{"formula": "La₂O₃-CaO glass (39.9 mol% La₂O₃, balance CaO)", "xc": "ML-r2SCAN with HSE06's shift", "remark": "a learned potential made the glass; this method failed a lab check", "estimated band gap energy by the Tauc method [eV]": 4.64}
{"formula": "In₁₃S₁₉Sb₆₈ glass", "xc": "ML-r2SCAN with HSE06's shift", "remark": "a learned potential made the glass; this method failed a lab check", "estimated band gap energy by the Tauc method [eV]": 0.27}
{"formula": "Si₀.₇₉Al₀.₂₁OxNy glass (N/(N+O) = 0.55)", "xc": "ML-r2SCAN with HSE06's shift", "remark": "a learned potential made the glass; this method failed a lab check", "estimated band gap energy by the Tauc method [eV]": 5.12}
{"formula": "Y₀.₅₉Si₀.₄₁OxNy glass (N/(N+O) = 0.32)", "xc": "ML-r2SCAN with HSE06's shift", "remark": "a learned potential made the glass; this method failed a lab check", "estimated band gap energy by the Tauc method [eV]": 4.30}
{"formula": "Al₂O₃-TiO₂-Ta₂O₅ glass (38.4 mol% Al₂O₃ and 6.5 mol% Ta₂O₅, balance TiO₂)", "xc": "ML-r2SCAN with HSE06's shift", "remark": "a learned potential made the glass; this method failed a lab check", "estimated band gap energy by the Tauc method [eV]": 4.26}
{"formula": "Nb₀.₈₃Si₀.₁La₀.₀₇O₂.₃₈ glass", "xc": "ML-r2SCAN with HSE06's shift", "remark": "a learned potential made the glass; this method failed a lab check", "estimated band gap energy by the Tauc method [eV]": 4.24}
{"formula": "Ga₃₅Sc₉Te₅₆ glass", "xc": "ML-r2SCAN with HSE06's shift", "remark": "a learned potential made the glass; this method failed a lab check", "estimated band gap energy by the Tauc method [eV]": 1.14}
{"formula": "amorphous Si94Al6 oxynitride with 18% N", "xc": "ML-r2SCAN with HSE06's shift", "remark": "a learned potential made the glass; this method failed a lab check", "estimated band gap energy by the Tauc method [eV]": 6.00}
{"formula": "TiO₂-La₂O₃-In₂O₃ glass (23.1 mol% La₂O₃ and 16.8 mol% In₂O₃, balance TiO₂)", "xc": "ML-r2SCAN with HSE06's shift", "remark": "a learned potential made the glass; this method failed a lab check", "estimated band gap energy by the Tauc method [eV]": 4.36}
{"formula": "SiO₂-P₂O₅-Al₂O₃ glass (17.4 mol% P₂O₅ and 16.8 mol% Al₂O₃, balance SiO₂)", "xc": "ML-r2SCAN with HSE06's shift", "remark": "a learned potential made the glass; this method failed a lab check", "estimated band gap energy by the Tauc method [eV]": 7.27}
{"formula": "S₃₂Sb₄₀Si₂₈ glass", "xc": "ML-r2SCAN with HSE06's shift", "remark": "a learned potential made the glass; this method failed a lab check", "estimated band gap energy by the Tauc method [eV]": 0.70}
{"formula": "Al₀.₅₉Hf₀.₄₁OxNy glass (N/(N+O) = 0.5)", "xc": "ML-r2SCAN with HSE06's shift", "remark": "a learned potential made the glass; this method failed a lab check", "estimated band gap energy by the Tauc method [eV]": 3.77}